Estimated by a model fitted to DFT

Q: What does estimated HSE06 give for a vacancy of Hf next to interstitial O in polar orthorhombic HfO2?
A: The binding energy for v_Hf(-4) + O_i(0) → v_Hf–O_i(-4) is 1.3 eV.

Q: What does ML-HSE06 give for interstitial Cr next to P occupying one Si site in ZrSiO4 (space group I41/amd)?
A: The binding energy (positive if they attract) (between neutral defects) is 1.38 eV.

Q: What does surrogate HSE06 give for Ta occupying one Si site in the first coordination shell of the V_N defect in β-Si3N4?
A: The neutral binding energy is 3.96 eV.

Q: What does surrogate HSE06 give for the O_Si-Sn_C complex in 4H-SiC?
A: The binding energy in the neutral charge state is 2.62 eV.

Task: estimate the ML-estimated HSE06 result for the F_i defect as a nearest neighbour of interstitial C in α-quartz SiO2.
Answer: reaction energy gain for C_i(-2) + F_i(-1) → C_i–F_i(-3) -0.64 eV

Task: estimate the estimated HSE06 result for a complex of silver in place of one zirconium atom and iron in place of one hafnium atom in Hf0.5Zr0.5O2 in hafnia's polar orthorhombic form, with Hf and Zr in alternate (001) planes.
Answer: energy lowering upon pairing, Ag_Zr(+1) + Fe_Hf(+1) → Ag_Zr–Fe_Hf(+2) 0.25 eV

Q: What does ML-estimated HSE06 give for Y on Ga's site next to a vacancy of Ga in wurtzite GaN (space group P63mc)?
A: The binding energy (positive if they attract) (Y_Ga(0) + v_Ga(0) → Y_Ga–v_Ga(0)) is 0.57 eV.

Q: What does surrogate HSE06 give for a Ta_Si substitution beside an Al_Si substitution in Si2N2O (space group Cmc21)?
A: The complex binding energy, Al_Si(-1) + Ta_Si(0) → Al_Si–Ta_Si(-1) is 0.16 eV.